Estimates, from a fitted model

Columns: ML-estimated lattice constant a [Angstrom]; ML-estimated highest optical phonon frequency [cm-1]; ML-estimated Debye temperature θ_D [kelvin]; ML-estimated shear modulus [GPa]; ML-estimated Vickers hardness [GPa]
NbCu3SeS3 (P-43m) | 5.88 420 282 26.5 3.43
tetragonal K₄Ru₁₁Al₂O₂₀F (I4/mmm, no. 139) | 7.3 760 385 52 8.7
hexagonal Sc₀.₄Lu₀.₆ (P6₃/mmc, no. 194) | 3.62 180 209 28.8 0.96
tetragonal SmFeSbO (P4/nmm, no. 129) | 4.07 440 271 41.1 4.37
trigonal B₃NdBi₂ (P3̄m1, no. 164) | 4.08 850 247 42.4 4.60
tetragonal Ba₄Pr₂Cu₂HgO₁₀ (I4/mmm, no. 139) | 4.49 620 304 41.9 5.1
Ce3In3Ge2Au (P-62m) | 7.8 200 210 34.0 3.08
Na0.98Fe0.36Co0.64O2 (R-3m) | 3.07 580 559 77 6.9
tetragonal Na₂TiCu₂Se₄ (P4₂/mcm, no. 132) | 5.61 330 213 15.7 2.48
tetragonal ZrTiAgO₄ (P4/nmm, no. 129) | 5.29 760 403 48.5 6.6
cubic TbLi (Pm3̄m, no. 221) | 3.68 240 193 13.5 0.54
tetragonal Sm₁.₈Si₂Mg₁.₂ (P4/mbm, no. 127) | 6.8 350 382 57 5.6
TbFeI (P63/mmc) | 4.25 240 188 21.1 2.77
tetragonal NdISe (P4/nmm, no. 129) | 4.90 190 166 15.0 1.59
tetragonal Rb₂Na₄Co₁.₈₄Sn₀.₁₆O₅ (P4₂/mnm, no. 136) | 7.1 650 293 17.1 2.73
cubic SrRh₃ (Pm3̄m, no. 221) | 4.66 230 260 53 2.76
tetragonal Cu₃Sb₀.₈₇Ge₀.₁₃Se₄ (I4̄2m, no. 121) | 5.74 230 237 22.5 1.95
SmMn (Pm-3m) | 3.62 170 212 23.2 1.66
YAl6 (Pm-3m) | 4.88 360 445 36.7 3.48
cubic In₀.₆Fe₀.₄Sb (F4̄3m, no. 216) | 7.4 190 208 29.0 2.81
cubic CsMg₀.₉₉Mo₁.₀₁O₆ (Fd3̄m, no. 227) | 9.6 1000 278 19.7 3.53
tetragonal Ce₃CoIn₁₁ (P4/mmm, no. 123) | 4.67 190 205 31.2 1.66
Mg2Zn(OF)2 (I4/mmm) | 3.77 640 613 70 6.8
rhombohedral Cs₄W₂₁S₂₅ (R3̄c, no. 167) | 9.4 450 198 25.4 4.17